Estimates from a network trained on simulations for possibly hypothetical materials (not first-principles results):

[ML-r2SCAN meta-GGA] VP on AlSb(110): specific interfacial energy = 1.4 J/m²